Estimates from a network trained on simulations for possibly hypothetical materials (not first-principles results):

Q: What does ML-r2SCAN+rVV10 give for amorphous 79SiO$_{2}$-18.5MgO-2.6B$_{2}$O$_{3}$ (mol%) (remark: a learned potential made the glass)?
A: The Young's modulus is 69 GPa.

Q: What does ML-r²SCAN give for amorphous Co$_{62}$Si$_{20}$Ni$_{18}$ (remark: a learned potential made the glass; the modulus is about 15% above a fully relaxed glass's)?
A: The Young's modulus is 160 GPa.

Task: estimate the ML-r2SCAN+rVV10 result for amorphous 79SnO$_{2}$-12ZnO-9ZrO$_{2}$ (mol%) (remark: a learned potential made the glass).
Answer: Young's modulus 127 GPa

Task: estimate the ML-r2SCAN+rVV10 result for amorphous Si$_{0.39}$Ca$_{0.27}$B$_{0.21}$Al$_{0.13}$O$_{0.669}$N$_{0.594}$ (remark: a learned potential made the glass).
Answer: Young's modulus 105 GPa

Task: estimate the ML-r2SCAN+rVV10 result for amorphous 86TiO$_{2}$-14PbO (mol%) (remark: a learned potential made the glass).
Answer: Young's modulus 101 GPa

Q: What does ML-r2SCAN+rVV10 give for amorphous Al$_{0.57}$Si$_{0.43}$O$_{0.875}$N$_{0.56}$ (remark: a learned potential made the glass)?
A: The Young's modulus is 172 GPa.

Task: estimate the ML-r2SCAN+rVV10 result for amorphous 52.4ZrO$_{2}$-25.1PbO-17.8TiO$_{2}$-4.7Al$_{2}$O$_{3}$ (mol%) (remark: a learned potential made the glass).
Answer: Young's modulus 89 GPa

Q: What does ML-r2SCAN+rVV10 give for amorphous Sb$_{31}$Ge$_{26}$S$_{43}$ (remark: a learned potential made the glass)?
A: The Young's modulus is 28.5 GPa.

Q: What does ML-r2SCAN+rVV10 give for amorphous 34.4Sc$_{2}$O$_{3}$-21.9Ta$_{2}$O$_{5}$-43.8ZrO$_{2}$ (mol%) (remark: a learned potential made the glass)?
A: The Young's modulus is 126 GPa.

Q: What does ML-r2SCAN+rVV10 give for amorphous Ag18Zr11Te71 (remark: a learned potential made the glass)?
A: The Young's modulus is 30.4 GPa.

Q: What does ML-r²SCAN give for amorphous Co$_{58}$Zr$_{17}$Ta$_{18}$Cu$_{7}$ (remark: a learned potential made the glass; the modulus is about 15% above a fully relaxed glass's)?
A: The Young's modulus is 130 GPa.

Q: What does ML-r2SCAN+rVV10 give for amorphous 82.4ZrO$_{2}$-7Nb$_{2}$O$_{5}$-10.7GeO$_{2}$ (mol%) (remark: a learned potential made the glass)?
A: The Young's modulus is 125 GPa.

Task: estimate the ML-r2SCAN+rVV10 result for amorphous B41Si34Al25 oxynitride with 23% N (remark: a learned potential made the glass).
Answer: Young's modulus 86 GPa

Task: estimate the ML-r2SCAN+rVV10 result for amorphous K31Al5Se64 (remark: a learned potential made the glass).
Answer: Young's modulus 16.8 GPa

Task: estimate the ML-r2SCAN+rVV10 result for amorphous As30Se60S10 (remark: a learned potential made the glass).
Answer: Young's modulus 13.7 GPa

Task: estimate the ML-r2SCAN+rVV10 result for amorphous Ti$_{0.65}$Li$_{0.35}$O$_{1.128}$N$_{0.231}$ (remark: a learned potential made the glass).
Answer: Young's modulus 120 GPa

Task: estimate the ML-r²SCAN result for amorphous Al40Te25Ca18Ti17 (remark: a learned potential made the glass; the modulus is about 15% above a fully relaxed glass's).
Answer: Young's modulus 55 GPa

Task: estimate the ML-r2SCAN+rVV10 result for amorphous Al42Ba34Si15Sr9 oxynitride with 12% N (remark: a learned potential made the glass).
Answer: Young's modulus 70 GPa

Task: estimate the ML-r2SCAN+rVV10 result for amorphous Al69Hf19Zr12 oxide (remark: a learned potential made the glass).
Answer: Young's modulus 154 GPa

Task: estimate the ML-r2SCAN+rVV10 result for amorphous Si$_{0.88}$Zr$_{0.12}$O$_{1.66}$N$_{0.226}$ (remark: a learned potential made the glass).
Answer: Young's modulus 84 GPa

Task: estimate the ML-r2SCAN+rVV10 result for amorphous Ge$_{23}$Si$_{11}$Se$_{50}$Te$_{16}$ (remark: a learned potential made the glass).
Answer: Young's modulus 17.0 GPa

Q: What does ML-r²SCAN give for amorphous W$_{71}$Y$_{29}$ (remark: a learned potential made the glass; the modulus is about 15% above a fully relaxed glass's)?
A: The Young's modulus is 102 GPa.

Q: What does ML-r2SCAN+rVV10 give for amorphous Al$_{0.73}$P$_{0.21}$B$_{0.06}$O$_{0.802}$N$_{0.605}$ (remark: a learned potential made the glass)?
A: The Young's modulus is 175 GPa.

Q: What does ML-r2SCAN+rVV10 give for amorphous Si$_{92}$O$_{8}$ (density 1.997 g/cm³) (remark: a learned potential made the glass)?
A: The Young's modulus is 91 GPa.